ML estimates for known or invented materials (not first-principles results).

Q: What does ML-r2SCAN give for NbTiLa2N5 (Cmc2_1, No. 36)?
A: The hole effective mass mp* is 1.0 m_0.

Q: What does ML-r2SCAN with HSE06 band edges give for a substitutional Al impurity at the Hf site (AlHf) in hafnium disulphide (Fd-3m, No. 227) (at the allowed chemical potentials that minimize its formation energy) (remark: further charges may be stable)?
A: The defect formation enthalpy with the Fermi energy at midgap is 1.1 eV.

Task: estimate the ML model of a learned potential result for amorphous Sr-doped SiO2 (22 cation % Sr).
Answer: ρ 2.7 g/cm³

Q: What does ML-r2SCAN with HSE06's shift give for amorphous Hf63Ge31Si6 oxide (remark: a learned potential made the glass; this method failed a lab check)?
A: The estimated Tauc gap is 5.3 eV.

Task: estimate the ML-HSE06 result for Mg on In's site in In(SeO3)(OH) (P-1) (remark: further charges may be stable).
Answer: (0/-) charge transition level above the VBM 0.9 eV

Task: estimate the ML-r2SCAN+rVV10 result for amorphous Ta41Zr38Hf17Si4 oxide (remark: a learned potential made the glass).
Answer: Young's modulus 115 GPa

Task: estimate the ML-r2SCAN result for CsPdTeO6 (P312).
Answer: estimated energy gap 0.0 eV

Task: estimate the ML-r2SCAN+rVV10 result for a-Si22.7Y11.5Hf5.6O33.1N27.1 (remark: a learned potential made the glass).
Answer: ρ 4.6 g/cm³

Task: estimate the ML-r2SCAN+rVV10 result for Mg2Sb2OF8 (C2/c, No. 15).
Answer: electron effective mass 1.5 m_0

Task: estimate the ML-HSE06 result for Ga2In2BaO7 (R-3, No. 148).
Answer: high-frequency dielectric constant ε∞ 3.5

Q: What does ML-r2SCAN+rVV10 give for a tetragonal Zr3Te(110)/β-Ta2N(11-2-1) stack (remark: this method failed a lab check)?
A: The work per unit area to separate the interface into two free surfaces is 4.2 J m⁻².

Task: estimate the ML-r2SCAN+rVV10 result for BL AgTe (remark: this method failed a lab check).
Answer: energy per unit area required to separate the layers 0.37 J m⁻²

Task: estimate the ML-r2SCAN+rVV10 with HSE06 band edges result for Pm-3m ScAl3(110) on Pnma YScO3(110) (remark: this method failed a lab check).
Answer: electron Schottky barrier 2.2 eV

Q: What does ML-r2SCAN+D4 give for the Sc4Se3TeCl4 (10-1) surface (P2_1/m, No. 11)?
A: The γ_surf is 0.3 J m⁻².

Q: What does ML-r2SCAN give for K2Cd2Ge2O7 (P-31m)?
A: The hole effective mass mp* is 2.6 m_0.

Q: What does ML-r2SCAN+rVV10 give for Sc2GeS5 (Cc, No. 9) (remark: without LO-TO splitting)?
A: The highest-frequency Γ mode without LO–TO splitting is 421 cm^-1.

Task: estimate the ML model of the study of a defect (r2SCAN+rVV10, against HSE06's band edges) result for H in an interstitial position (H_{i}) in GeSi8C9 (I-4m2, No. 119) (remark: further charges may be stable).
Answer: defect formation energy at mid-gap under the most favorable growth conditions 2.5 eV

Task: estimate the ML-RPBE result for the Ti3Zr5N8 (11-20) surface (R-3m, No. 166).
Answer: DFT (RPBE) adsorption energy for H* -0.3 eV

Task: estimate the ML-r2SCAN+rVV10 result for amorphous Si74Al18B8 oxynitride with 33% N (remark: a learned potential made the glass).
Answer: Young's modulus 125 GPa

Task: estimate the ML-DD-r2SCANH with spin-orbit coupling result for RuKCsS3 (C2/m, No. 12).
Answer: estimated energy gap 1.9 eV

Task: estimate the ML-r2SCAN+U result for Ti2MnO6 (C2/m, No. 12).
Answer: shear modulus G 103 GPa

Q: What does ML-r2SCAN+rVV10 give for a tetragonal CuGaS2(103)/chalcopyrite MgGeP2(100) stack (remark: this method failed a lab check)?
A: The work per unit area to separate the interface into two free surfaces is 1.6 J m⁻².

Task: estimate the ML-r2SCAN result for Nb2Be6TaN9 (Cmc2_1, No. 36).
Answer: high-frequency dielectric constant ε∞ 6.5

Q: What does an ML model of the bands' velocities (r2SCAN, with PBEsol's spin-orbit correction) give for Mn12P7 (P-6)?
A: The Drude plasma frequency calculated with r2SCAN is 1.5 eV.

Task: estimate the ML-r2SCAN result for IrCo2ZrB (P4/mmm, No. 123).
Answer: E_f -0.5 eV per atom

Q: What does ML-r2SCAN give for amorphous ZrO2 covered by Cd3Si (remark: a learned potential made the glass; this method failed a lab check)?
A: The effective work function is 4.0 eV.

Task: estimate the ML-r2SCAN result for RaFeSbF (P4/nmm).
Answer: E_f -1.8 eV per atom

Task: estimate the ML-r2SCAN with HSE06 band edges result for a substitutional Li impurity at the Zn site (LiZn) in ZnMg3O4 (Cm, No. 8) (remark: further charges may be stable).
Answer: (0/-) charge transition level above the VBM 1.5 eV

Q: What does ML-r2SCAN+rVV10 give for P21/m HfSe3(001) on P21/c La2Si2O7(011) (remark: this method failed a lab check)?
A: The work per unit area to separate the interface into two free surfaces is 0.3 J m⁻².

Task: estimate the ML-r2SCAN+rVV10 result for the (100) surface of B2CS (Pmc21).
Answer: ionization energy 5.5 eV

Q: What does ML-r2SCAN give for Er3Sc3Si3Ir4Os4 (Pmm2)?
A: The electrical resistivity at 300 K is 36 μΩ-cm.

Task: estimate the ML model of the study of adsorption in HSE06 (starting from r2SCAN's structures) result for the Ag2BaGeS4 (010) surface (I222, No. 23).
Answer: DFT-HSE06 adsorption energy of atomic hydrogen 1.0 eV